# A fitted model's guesses for real and hypothetical materials (not first-principles results)

When Ca$_2$SiO$_4$(100) on a TiO$_2$(101) (P4$_2$/mnm) substrate is calculated with ML-r2SCAN+rVV10 (remark: this method failed a lab check), the work of separation (WoS) is 1.2 J/m².

When La$_2$O$_2$S(0001) on a GdAlO$_3$(100) substrate is calculated with ML-r2SCAN+rVV10 (remark: this method failed a lab check), the work of separation (WoS) is 1.5 J/m².

We ran ML-r2SCAN+rVV10 on Ir(100) on a Mo$_3$Ga(110) substrate, fit 2 (remark: this method failed a lab check) and found that its work of separation (WoS) is 6.5 J/m².

When C2/m Ni3Sn4(001) on I4/mmm K2MgH4(001) is calculated with ML-r2SCAN+rVV10 (remark: this method failed a lab check), the work of separation (WoS) is 0.6 J/m².

When rhombohedral LaAlO$_3$(11-20) on an AgAuF$_4$(101) substrate is calculated with ML-r2SCAN+rVV10 (remark: this method failed a lab check), the work of separation (WoS) is 1.4 J/m².

When Al(100) on a Bi$_2$MoO$_6$(100) substrate is calculated with ML-r2SCAN+rVV10 (remark: this method failed a lab check), the work of separation (WoS) is 2.1 J/m².

We ran ML-r2SCAN+rVV10 on cubic ZnS(110) on a Zn$_2$PbO$_4$(001) (I4/mmm) substrate (remark: this method failed a lab check) and found that its work of separation (WoS) is 0.8 J/m².

When Cu$_2$CdGeSe$_4$(001) on an α-W(110) substrate is calculated with ML-r2SCAN+rVV10 (remark: this method failed a lab check), the work of separation (WoS) is 2.5 J/m².